These notes report only estimates from a machine-learned model of what the named methods would give, not calculations or measurements. Some random noise has been added.

Method: estimated HSE06 hybrid DFT; property: stepwise interstitial binding energy; structure: an extra sodium atom between lattice sites attached to the vacancy-dopant cluster S4V in diamond-cubic Ge (Fd-3m) (remark: all defects neutral); value: 2.13 eV.
In this work, the Eb (neutral defects, > 0 is attractive) for the complex formed by a Pd interstitial defect and a missing O atom (Pd_i–v_O) in tetragonal TiSrO3 (I4/mcm, tetragonal) at the estimated HSE06 hybrid DFT level is 2.2 eV.
Applied to a defect pair of a Ru interstitial and a W interstitial in elemental silicon (Si), estimated HSE06 hybrid DFT gives the association energy for neutral pair from neutral constituents (positive means attraction) as about 1.2 eV.
Question: For tin on the Si sublattice in the interfacial region of tin (white tin)/silicon(001) (remark: an idealized interface), what is the interface segregation energy (referenced to the dopant inside the semiconductor, negative if the best interface site attracts it) in estimated r2SCAN meta-GGA? Answer: -0.7 eV.
Question: For fluorine occupying one Se site and substitutional cadmium on the Mo site on neighbouring sites in molybdenum diselenide monolayer (remark: all defects neutral), what is the pairwise binding energy in estimated HSE06 hybrid DFT? Answer: 2.43 eV.
Here the pairing energy for neutral defects (positive means attraction) for Ni<sub>i</sub>–Ni<sub>Ga</sub> in GaN (gallium mononitride) is given by estimated HSE06 hybrid DFT as 2.7 eV.
For the dopant segregation energy (best interface site relative to the semiconductor interior, negative if the interface is preferred) for tin on a host lattice site in the interfacial region of platinum digermanide/germanium(001) (remark: an idealized interface), the estimated r2SCAN meta-GGA value is -0.3 eV.
For the interfacial dopant segregation energy of interstitial tungsten at the junction of ruthenium dioxide and silicon(110) (remark: an idealized interface), estimated r2SCAN meta-GGA yields about -1.03 eV.
The E$_{bind}$ (positive means attraction) for neutral defects that estimated HSE06 hybrid DFT assigns to a pair made of H substituting for O and Li substituting for Zr in ordered Hf$_{0.5}$Zr$_{0.5}$O$_2$ (Pc, no. 7, an ordered alloy) is 1.7 eV.
Q: What is the estimated r2SCAN meta-GGA segregation energy per atom (most stable interface position minus a position inside the semiconductor) for one oxygen atom in an interstitial position at the interface of silicon(001) with an overlayer of Sc5Sn3 (remark: an idealized interface)? A: -0.6 eV.
